formula & theory & interface energy [J/m²] \\
\hline
Be/GaAs (110) Schottky junction & ML-r²SCAN & 1.78 \\